Formula & Symmetry & Case & Functional & Remark & Result \\
\hline
CaNbO28Si8SrTa3 & P1, no. 1 & - & ML-r2SCANh & - & ε_∞ 2.95 \\
glassy (Ta2O5)0.266(HfO2)0.532(TiO2)0.203 & - & - & ML-r2SCAN & a learned potential made the glass & static dielectric constant 19.6 \\
Al8P9Si5Sn10 & Pm, no. 6 & - & ML-r2SCAN, quasi-harmonic to first order & - & direction-averaged linear expansion coefficient α_L(300 K) computed with the r2SCAN functional 5.2 10⁻⁶/K \\
Fe3Sb & Pmmn, no. 59 & single Fe ↔ Sb site swap, charge: 0 & ML-r2SCAN & - & ΔE for site exchange of a nearby atom pair 1.75 eV \\
B4MoNi2 & Immm, no. 71 & - & ML-r2SCAN & - & shear modulus 149 GPa \\
AgBLa2Pd6 & R-3m, no. 166 & - & ML-r2SCAN & - & plasma energy 3.00 eV \\
1L-WSSe (Se side down)/Cu(110) & - & - & ML-r2SCAN+rVV10 & - & unrelaxed W_sep 0.87 J m-2 \\
Rh2Si/BeTe(110) interface & - & - & ML-r2SCAN & - & specific interface energy γ_i 1.14 J m-2 \\
BaSc2Te4 & Pnma, no. 62 & tellurium-site fluorine & ML-r2SCAN+rVV10 with HSE06 band edges & further charges may be stable & donor level (1+/0) above E_v 1.00 eV \\
a-HfO2–crystalline HfWN2 interface, interfacial oxygen 2 nm⁻² & - & - & ML-r2SCAN & a learned potential made the glass & rigid work of separation 4.21 J m-2 \\
BaCaCrW2Y4 & R-3m, no. 166 & - & ML-r2SCAN & - & bulk elastic modulus 37.3 GPa \\
bilayer TaFeTe3 & - & - & ML-r2SCAN+rVV10 & this method failed a lab check & work of separation 0.334 J m-2 \\
glassy Hf0.56Al0.44O0.712N0.712 & - & - & ML-r2SCAN+rVV10 & a learned potential made the glass & formation energy per atom (E_form) -2.48 eV per atom \\
glassy (ZnO)0.34(WO3)0.33(SiO2)0.33 & - & - & ML-r2SCAN & a learned potential made the glass & static dielectric constant 7.9 \\
Fe2O7Te2 (110) surface & Fd-3m, no. 227 & - & ML-r2SCAN & - & surface formation energy 0.39 J m-2 \\
AlBO3 (01-12) surface & R-3c, no. 167 & from the bulk band edges & ML-HSE06 & - & IP 9.71 eV \\